Surrogate-model predictions

| Crystal | Functional | Remark | Work of separation [J/m²] |
|---|---|---|---|
| TiW (111) [bcc (111)] on HfMo2 (100) | ML-r²SCAN+rVV10 | - | 5.3 |
| BaSb2O6 (11-20) on Ca4As2O (001) | ML-r²SCAN+rVV10 | - | 1.3 |
| R-3m Sr3P2O8(0001) on R-3m KLaTe2(0001) | ML-r²SCAN+rVV10 | - | 0.5 |
| Sr(001) on LaOBr(001) (matlockite structure) | ML-r²SCAN+rVV10 | this method failed a lab check: a work of adhesion's change between two substrates | 0.4 |
| Pm-3m TbZn(111) on P-3m1 MgBr2(0001) | ML-r²SCAN+rVV10 | this method failed a lab check: work of separation | 0.7 |
| P63/mmc Co(0001) on I4/mcm Cr5B3(112) | ML-r²SCAN+rVV10 | - | 4.9 |
| R-3m Sr2NBr(0001) on R-3m YOF(0001) | ML-r²SCAN+rVV10 | - | 0.2 |
| P4/nmm LaCuOS(001) on I-42m Cu2HgSiTe4(001) | ML-r²SCAN+rVV10 | - | 1 |
| La(111) on Ti-ended PbTiO3(100) (tetragonal perovskite structure) | ML-r²SCAN+rVV10 | this method failed a lab check: a work of adhesion's change between two substrates | 2.4 |
| InAs (110) on Mg2GeO4 (110) | ML-r²SCAN+rVV10 | - | 1.5 |
| NaYS2 (10-14) on Bi2Al4O9 (010) | ML-r²SCAN+rVV10 | - | 0.5 |
| W5Si3 (100) on PbS (100) | ML-r²SCAN+rVV10 | this method failed a lab check: work of separation | 1.5 |